Learned estimates of DFT results (not calculations)

formula	symmetry	case	functional	remark	result
Na(110) on BN(110) (zinc blende structure)	-	-	ML-r2SCAN+rVV10 with HSE06 band edges	-	Schottky barrier height for electrons 1.45 eV
ordered Hg<sub>0.25</sub>Zn<sub>0.75</sub>Te	#31	-	ML-DFT-r2SCAN	-	enthalpy of formation -0.47 eV/atom
amorphous Si71W29 oxide	-	-	ML-r2SCAN+rVV10	a learned potential made the glass	formation energy per atom (E<sub>form</sub>) -2.67 eV/atom
Ac9Nb4CuTe8Se12	I-43m	-	ML-r2SCAN+rVV10	-	rigidity modulus 23.8 GPa
RhNbO<sub>4</sub>	#13	-	ML-DFT-r2SCAN	-	effective mass of a hole (m*<sub>h</sub>) 2.16 mₑ
SrCaSn<sub>2</sub>As<sub>4</sub>	#150	-	ML-DFT-r2SCAN	-	average LTC at 300 K excluding isotope scattering, from r2SCAN Boltzmann transport calculations 1.14 W/(m·K)
P63/mmc Ti2AlC(0001) on P2/c GdTaO4(001)	-	-	ML-r2SCAN+rVV10 with HSE06 band edges	this method failed a lab check; 4f levels left out	Schottky barrier height for electrons 1.17 eV
Ba4Hg5Sb	Cmmm	(021) surface	ML-DFT-r2SCAN	-	E<sub>vac</sub> − E<sub>F</sub> 2.64 eV